Within ML-r2SCAN meta-GGA, CsC3 (I4/mcm, No. 140) (remark: without LO-TO splitting) is found to have a highest optical phonon frequency at Γ of 1998 cm-1.

Ti11BaO20 (P-1, No. 2) was studied in ML-r2SCAN+U (remark: without LO-TO splitting), where its highest optical phonon frequency at Γ equals 766 cm-1.

AgDySb2 (P4/nmm, No. 129) was studied in ML-r2SCAN meta-GGA (remark: without LO-TO splitting), where its highest optical phonon frequency at Γ equals 161 cm-1.

Sc3DyOS5 (Pnma) was studied in ML-r2SCAN meta-GGA (remark: without LO-TO splitting), where its highest optical phonon frequency at Γ equals 521 cm-1.

Within ML-r2SCAN meta-GGA, TaGdNaKO5 (P4/nmm, No. 129) (remark: without LO-TO splitting) is found to have a highest optical phonon frequency at Γ of 835 cm-1.

Within ML-r2SCAN meta-GGA, Pt3Ca2O8 (R-3m, No. 166) (remark: without LO-TO splitting) is found to have a highest optical phonon frequency at Γ of 623 cm-1.

Within ML-r2SCAN meta-GGA, Hf3Ti2SiO12 (I41/a) (remark: without LO-TO splitting) is found to have a highest optical phonon frequency at Γ of 870 cm-1.

Within ML-r2SCAN meta-GGA, beta-eucryptite (AlLiSiO4) (P6_422, No. 181) (remark: without LO-TO splitting) is found to have a highest optical phonon frequency at Γ of 1107 cm-1.

Within ML-r2SCAN+rVV10, SnCdCaGeTe4 (Amm2, No. 38) (remark: without LO-TO splitting) is found to have a highest optical phonon frequency at Γ of 185 cm-1.

Within ML-r2SCAN meta-GGA, CaLi2SiS4 (I4_1/a, No. 88) (remark: without LO-TO splitting) is found to have a highest optical phonon frequency at Γ of 544 cm-1.

WNb2Hf2SrO13 (P3_1, No. 144) was studied in ML-HSE06 hybrid DFT (remark: without LO-TO splitting), where its highest optical phonon frequency at Γ equals 938 cm-1.

Within ML-r2SCAN meta-GGA, TiVMoB6 (P6mm) (remark: without LO-TO splitting) is found to have a highest optical phonon frequency at Γ of 907 cm-1.

Zr3Ti3ZnSb (R3) was studied in ML-r2SCAN+rVV10 (remark: without LO-TO splitting), where its highest optical phonon frequency at Γ equals 256 cm-1.

Cs2ZnHfO4 (I-4) was studied in ML-PBE0 (remark: without LO-TO splitting), where its highest optical phonon frequency at Γ equals 766 cm-1.

Within ML-r2SCAN+rVV10, CuIn3Ge2Te2 (P-4m2) (remark: without LO-TO splitting) is found to have a highest optical phonon frequency at Γ of 229 cm-1.

Within ML-r2SCAN+U, Mn5Ni6O16 (Cmce, No. 64) (remark: without LO-TO splitting) is found to have a highest optical phonon frequency at Γ of 700 cm-1.

ThSiO4 (I41/amd) was studied in ML-HSE06 hybrid DFT (remark: without LO-TO splitting), where its highest optical phonon frequency at Γ equals 965 cm-1.

Within ML-r2SCAN+rVV10, KMg4P3 (R-3m) (remark: without LO-TO splitting) is found to have a highest optical phonon frequency at Γ of 374 cm-1.

Within ML-r2SCAN+rVV10, BeLiAs (P-6m2, No. 187) (remark: without LO-TO splitting) is found to have a highest optical phonon frequency at Γ of 590 cm-1.

SnBi2O6 (P312, No. 149) was studied in ML-r2SCAN+rVV10 (remark: without LO-TO splitting), where its highest optical phonon frequency at Γ equals 627 cm-1.

Ti3Ba5CO13 (R-3, No. 148) was studied in ML-r2SCAN meta-GGA (remark: without LO-TO splitting), where its highest optical phonon frequency at Γ equals 1186 cm-1.

Within ML-r2SCAN meta-GGA, Mg2AlAs2Pt (Ima2, No. 46) (remark: without LO-TO splitting) is found to have a highest optical phonon frequency at Γ of 355 cm-1.

Mg2BeIn2Te2Se4 (Fd-3m) was studied in ML-r2SCAN+rVV10 (remark: without LO-TO splitting), where its highest optical phonon frequency at Γ equals 448 cm-1.

Mg4RbSb3 (P4/mmm, No. 123) was studied in ML-HSEsol (remark: without LO-TO splitting), where its highest optical phonon frequency at Γ equals 289 cm-1.

Cr11Mg16Ca2Se4 (P-31c, No. 163) was studied in ML-r2SCAN meta-GGA (remark: without LO-TO splitting), where its highest optical phonon frequency at Γ equals 332 cm-1.

Within ML-r2SCAN meta-GGA, IrKRb2F6 (C2/m, No. 12) (remark: without LO-TO splitting) is found to have a highest optical phonon frequency at Γ of 543 cm-1.

Within ML-r2SCAN+rVV10, AlPSe4 (I-4, No. 82) (remark: without LO-TO splitting) is found to have a highest optical phonon frequency at Γ of 459 cm-1.

BaPtV2 (Cmcm) was studied in ML-r2SCAN meta-GGA (remark: without LO-TO splitting), where its highest optical phonon frequency at Γ equals 273 cm-1.

Within ML-r2SCAN meta-GGA, In3CsTe4 (P4/mcc, No. 124) (remark: without LO-TO splitting) is found to have a highest optical phonon frequency at Γ of 193 cm-1.

Within ML-r2SCAN meta-GGA, Sn3Cd2S4 (R-3m, No. 166) (remark: without LO-TO splitting) is found to have a highest optical phonon frequency at Γ of 234 cm-1.

Mg2As2Te2S3 (P-3m1) was studied in ML-r2SCAN+rVV10 (remark: without LO-TO splitting), where its highest optical phonon frequency at Γ equals 335 cm-1.

Ca4Ta3Mn3Zn2O18 (C2/c) was studied in ML-r2SCAN+U (remark: without LO-TO splitting), where its highest optical phonon frequency at Γ equals 831 cm-1.